| compound | symmetry | functional | remark | result |
|---|---|---|---|---|
| bilayer Mg2Ga2Se5 | - | ML-r2SCAN+rVV10 | this method failed a lab check | ideal work of separation 0.250 J/m2 |
| cesium tetrafluoromanganate(II) | No. 139 | ML-r2SCAN+U | - | electron band mass 0.47 m0 |
| non-crystalline Ga₅₉Ge₄₁ | - | ML-r2SCAN+D3 | a learned potential made the glass | energy of formation -0.35 eV/atom |
| (011) Au₇Na₃Ge₂S₈ surface | No. 1 | ML-r2SCAN meta-GGA | - | surface energy σ 0.27 J/m2 |
| amorphous SiO₂–HfO₂ dielectric stack incorporating a layer of W–Y–O with cation fractions of 75% W and 25% Y | - | ML-r2SCAN meta-GGA | a learned potential made the glass; this method failed a lab check; the HfO2 is largely crystalline | threshold voltage shift ΔVth -0.220 V |
| AlAs0.125P0.875/In0.25Al0.75P on AlP(110) | - | ML-HSE06 + spin-orbit coupling | this method failed a lab check | electron barrier from AlAs₀.₁₂₅P₀.₈₇₅ into In₀.₂₅Al₀.₇₅P 0.01 eV |
| CrCoRuGa | F-43m | ML-HSE06 hybrid DFT | - | estimated band gap Eg 0.05 eV |
| TaTiGaO₆ | No. 102 | ML-GW (G0W0 from r2SCAN) | - | estimated band gap Eg 3.89 eV |